KZnSb in P6<sub>3</sub>/mmc, no. 194 by ML-DFT (r2SCAN) -> estimated band gap 0.99 eV